Cd2Ta2S7 (P21)
functional: ML-DFT-r2SCAN
spacing of the two lowest CBs: 0.13 eV

KNbO4Sr (P21/m, no. 11)
functional: ML-r2SCAN+rVV10
spacing of the two lowest CBs: 0.50 eV

In3Li6S16Sb3Te2 (I-42m, no. 121)
functional: ML-DFT-r2SCAN
spacing of the two lowest CBs: 0.09 eV

B7H8KNO3 (P21/c)
functional: ML-r2SCAN+rVV10
spacing of the two lowest CBs: 0.03 eV

C16Li12MgN2O5 (P-1, no. 2)
functional: ML-r2SCAN+rVV10
spacing of the two lowest CBs: 0.13 eV

Cl4FrLiNa2 (Cmcm, no. 63)
functional: ML-r2SCAN+rVV10
spacing of the two lowest CBs: 0.73 eV

H5NaO9S2 (P21/c, no. 14)
functional: ML-r2SCAN+rVV10
spacing of the two lowest CBs: 1.27 eV

Ca2F10Zn3 (C2/m, no. 12)
functional: ML-DFT-r2SCAN
spacing of the two lowest CBs: 2.23 eV

C10H5ClF2P2OS (P-1, no. 2)
functional: ML-r2SCAN+rVV10
spacing of the two lowest CBs: 0.04 eV

Br4Cl4Li3Na3Sn (P21/c, no. 14)
functional: ML-r2SCAN+rVV10
spacing of the two lowest CBs: 0.21 eV

BeCaHf2N4 (Cmcm, no. 63)
functional: ML-DFT-r2SCAN
spacing of the two lowest CBs: 0.41 eV

AgAlMgSe3 (Cm, no. 8)
functional: ML-r2SCAN+rVV10
spacing of the two lowest CBs: 1.33 eV

AuF3 (Cmc21, no. 36)
functional: ML-DFT-r2SCAN
spacing of the two lowest CBs: 0.14 eV

SrCaSbBr (R3m)
functional: ML-r2SCAN+rVV10
spacing of the two lowest CBs: 1.51 eV

Al2O9Se3 (P-1, no. 2)
functional: ML-DFT-r2SCAN
spacing of the two lowest CBs: 0.12 eV

LaRhS3 (Pnma, no. 62)
functional: ML-DFT-r2SCAN
spacing of the two lowest CBs: 0.03 eV

Be13C5N2 (R3m, no. 160)
functional: ML-DFT-r2SCAN
spacing of the two lowest CBs: 0.97 eV

B2Na2SSe3 (C2, no. 5)
functional: ML-DFT-r2SCAN
spacing of the two lowest CBs: 0.72 eV

C22H40N14S4 (P-1, no. 2)
functional: ML-r2SCAN+rVV10
spacing of the two lowest CBs: 0.14 eV

BrCl5Cs2Pd (I4mm, no. 107)
functional: ML-r2SCAN+rVV10
spacing of the two lowest CBs: 0.66 eV

ordered Mg0.5Cd0.5Te (R3m, no. 160)
functional: ML-r2SCAN+rVV10
spacing of the two lowest CBs: 1.24 eV

Bi2ORa5Se (P4/mmm, no. 123)
functional: ML-r2SCAN+rVV10
spacing of the two lowest CBs: 0.32 eV

F2Ge2O (P42/nmc, no. 137)
functional: ML-DFT-r2SCAN
spacing of the two lowest CBs: 0.07 eV

Mn2O16Se5SiSm2 (P21, no. 4)
functional: ML-DFT-r2SCAN
spacing of the two lowest CBs: 0.01 eV

AsBaNbO6 (P-31c, no. 163)
functional: ML-DFT-r2SCAN
spacing of the two lowest CBs: 0.30 eV

KRbSe4Y2 (Pmmm, no. 47)
functional: ML-r2SCAN+rVV10
spacing of the two lowest CBs: 0.06 eV

H6O6Se6U (Pnnm, no. 58)
functional: ML-r2SCAN+rVV10
spacing of the two lowest CBs: 0.00 eV

KCeF5 (Immm)
functional: ML-DFT-r2SCAN
spacing of the two lowest CBs: 0.04 eV

Hf2Nb2O12S (Cc, no. 9)
functional: ML-DFT-r2SCAN
spacing of the two lowest CBs: 0.04 eV

AlCs2F6Na (Fm-3m, no. 225)
functional: ML-DFT-r2SCAN
spacing of the two lowest CBs: 1.33 eV

C21H21NO (P1)
functional: ML-r2SCAN+rVV10
spacing of the two lowest CBs: 0.17 eV

Mn2S2SeSr2Te (P3m1, no. 156)
functional: ML-DFT-r2SCAN
spacing of the two lowest CBs: 0.20 eV